These notes report only estimates from a machine-learned model of what the named methods would give, not calculations or measurements. Some random noise has been added.

With ML-r²SCAN, the segregation energy (negative when the best interface site is more stable than a site inside the semiconductor) for Ni$_{3}$Sn$_{4}$ (relaxed from COD 2106093) on Si(100) with the aluminum-on-Si substitution at the interface (remark: an idealized interface) is about -1.5 eV.
Here the binding energy (positive if they attract) (between neutral defects) for the complex formed by vanadium on a lattice site and Mn at an interstitial site in silicon is given by ML-HSE as 1.22 eV.
Going by ML-r²SCAN, the relaxed work of adhesion for Zn(0001) on antifluorite-type Li$_{2}$O(110) with 0.20 ML of nitrogen trapped beneath the film (remark: not checked against measurements) should be 1.1 J m⁻².
This section concerns Nb(110) on wurtzite-type GaN(10$\bar{1}$0) with a sheet density of 6.1e14 fluorine atoms per cm² trapped beneath the film (remark: this method failed its lab check), whose relaxed separation work in ML-r2SCAN+rVV10 is 1.4 J m⁻².
Note on Bi on O's site next to interstitial H in hexagonal La2O3 (P-3m1): binding energy (positive if they attract) (between neutral defects) with ML-HSE is 3.29 eV.
Property: relaxed work of separation (impurity left on the energetically preferred surface); system: Ag(001) on rock salt-type HfC(001) with 8.4e14 atoms/cm² of boron where the two meet (remark: this method has passed no lab check, and failed one on pairs that react); ML-r2SCAN+rVV10 value: 2.5 J m⁻².
The complex binding energy (positive if bound) for neutral pair from neutral constituents that ML-HSE assigns to C on Zn's site next to P on S's site in zinc-blende ZnS (F-43m) is 4.5 eV.
The short answer is that the ML-r²SCAN segregation energy (negative when the best interface site is more stable than a site inside the semiconductor) for an extra boron atom between lattice sites at the buried interface of Ti$_{2}$Pd$_{3}$-covered Si(100) (remark: an idealized interface) is -3.3 eV.
With exchange and correlation described by ML-r2SCAN+rVV10, the relaxed work of separation (cost per unit area of detaching the film, with the impurity on the more favourable face) for an overlayer of Ni(001) on TaN(001) (rock salt type) with 1.0e15 atoms/cm² of chlorine at the buried interface (remark: this method has passed no lab check, and failed one on pairs that react) is 1.18 J m⁻².
Note on Co(0001)/Ta-terminated TaN(10$\bar{1}$1) (tungsten carbide type) with an amount of sulfur equivalent to 3/4 ML between film and substrate (remark: not checked against measurements): work of separation (relaxed separated slabs minus the joined interface, per unit area, with the impurity on its preferred side) with ML-r²SCAN is 2.1 J m⁻².
Checked the ML-r²SCAN segregation energy (final minus initial energy as the dopant leaves the semiconductor interior for the best interface site) for a single carbon interstitial at the interface that Si(100) forms with Ti$_{2}$Cu$_{3}$ (relaxed from COD 1525232) (remark: an idealized interface) and got -4.1 eV.
The ML-r2SCAN+rVV10 result for the work of adhesion (energy per area to part the interface into relaxed surfaces, leaving the impurity where the energy is lower) of a layer of Mg(0001) on a substrate of Hf-terminated orthorhombic perovskite-type SrHfO$_{3}$(101) with 9.8 atoms/nm² of sulfur sandwiched between them (remark: this method failed a lab check: a work of adhesion's change between two substrates) is 1.6 J m⁻².
Using ML-r²SCAN, we find that the separation energy per unit area (after relaxation, impurity kept on the side that minimizes the energy) for the Fe(110)/Al-terminated γ-LiAlO2-type LiAlO$_{2}$(101) interface with chlorine at an areal density of 8.4 nm^-2 (remark: not checked against measurements) is about 0.05 J m⁻².
The value we adopt for the ML-HSE binding energy E_b (positive if bound) for neutral pair from neutral constituents of the Tiᵢ–Naᵢ center in tetragonal strontium titanate (I4/mcm, No. 140) is about 0.1 eV.
ML-HSE puts the E_bind (neutral pair from neutral constituents, positive means attraction) for a vacancy–Pd defect pair (v_Al–Pd_Al) in rhombohedral perovskite LAO at 1.3 eV.
The ML-HSE binding energy (positive if they attract) (between neutral defects) for Sb on Si's site next to Zn on Si's site in zinc-blende SiGe (F-43m, an ordered alloy) is 1.31 eV.
Here the pairing energy for neutral pair from neutral constituents (isolated defects minus complex) for a defect pair of hafnium at an interstitial site and a sulfur dopant on a silicon site (Hf_{i}–S_{Si}) in zinc blende SiGe (alloy with ordered site occupancy) is given by ML-HSE as 2.0 eV.
